Within ML-r²SCAN shifted to the HSE06 gap, orthorhombic CrInO₄ (No. 65) is found to have an optical anisotropy Δn (589 nm) of 0.95.
Within ML-r2SCAN, La9In4 (I4/m) is found to have a Young's modulus (Y) of 40.8 GPa.